Surrogate-model predictions

ZnTe in F-43m, N in interstitial configuration in the -2 charge state, zinc-blende / ML-predicted r2SCAN / migration barrier: 1.02 eV
α-Al2O3, Pt interstitial carrying total charge +4 / ML-predicted r2SCAN / migration energy: 4.26 eV
rutile SnO2, vacancy-assisted Re on Sn sites (with V_Sn) carrying total charge -3 / estimated r2SCAN / activation energy for migration: 3.74 eV
MoS2 in P63/mmc, W migration by the interstitial mechanism, bulk 2H, charge +1 / estimated r2SCAN / activation energy for migration: 1.28 eV
diamond, Cd atom at an interstitial site with charge +2 / ML-estimated HSE06 / energy barrier for diffusion (excluding formation): 2.31 eV
YOF, +3 state of Mn in interstitial configuration, rhombohedral / ML-HSE06 / hopping barrier for long-range diffusion: 1.96 eV
wurtzite BeO, Te_O-V_O pair in charge state +2 / ML-r2SCAN / kinetic barrier to long-range diffusion: 3.94 eV
GaN in P63mc, vacancy-mediated Te_N (V_N partner), q = +2, wurtzite / ML-estimated HSE06 / kinetic barrier to long-range diffusion: 4.46 eV
LiTaO3 in R3c, Y migration by the interstitial mechanism, rhombohedral, charge +1 / estimated r2SCAN / migration barrier: 1.74 eV
Si in Fd-3m, Mn_Si–V_Si pair [+1], diamond-cubic / ML-estimated r2SCAN / hopping barrier for long-range diffusion: 1.43 eV
Y2O3 in #206, diffusion of interstitial vanadium, bixbyite, 5+ charge state / estimated HSE06 hybrid DFT / migration barrier: 2.02 eV
AlN in P63mc, +1 state of P_i, wurtzite / ML-estimated r2SCAN / migration barrier: 1.16 eV
Ir in Fm-3m, vanadium migration by the vacancy mechanism, fcc, on Ir's site, paired with a vacancy of Ir / ML-DFT (r2SCAN) / migration barrier: 2.32 eV
WS2 in P63/mmc, Sb migration by the interstitial mechanism, bulk 2H, charge +3 / ML-r2SCAN / long-range migration barrier: 1.56 eV
W in Im-3m, S on W moving with a neighbouring V_W, bcc / estimated r2SCAN / migration barrier: 1.88 eV
ZnSe in F-43m, As_Se–V_Se complex in the -1 charge state, zinc-blende / ML-predicted HSE06 / diffusion barrier: 2.39 eV